Estimates, from a fitted model

# ML-estimated Youngs modulus [GPa]; ML-estimated atomic volume Ω [Å³]; ML-estimated thermal conductivity λ [W/(m K)]; ML-estimated fusion temperature [kelvin]; ML-estimated formation enthalpy [eV per atom]
Tb2H2C | 135 14.2 4.46 1693 -0.66
Ni4Sb4.88Sn7.12 | 103 22 29.6 893 -0.22
Nd1 S6 Tl9 | 29.8 28 0.496 913 -0.65
Fe1 Hf1 N5 Nb1 Ta1 V1 | 355 10.4 5.6 2097 -1.16
Mo0.66Re0.34 | 319 15.2 27.6 2585 0.03
TbB1.73C0.27 | 285 12.5 26.2 2379 -0.69
Ge3 Mg2 Sr2 | 80 25 1.47 1336 -0.54
Co3 Pt1 | 223 12.2 71 1726 -0.11